- LaGaAlH (P3m1): ML-r2SCAN electron effective mass 0.3 electron masses